Estimated by a model fitted to DFT

Calculations on the Pt_C–Cᵢ pair in cubic diamond (carbon) with ML-predicted HSE06 yield a binding energy E_b (> 0 is attractive) for neutral pair from neutral constituents of 4.2 eV. With ML-predicted HSE06, we obtain for the B_Sn–Te_O pair in romarchite (stannous oxide) a binding energy E_b (> 0 is attractive) for (B_Sn-Te_O)′ formed from B_Sn′ + Te_O× of 0.75 eV.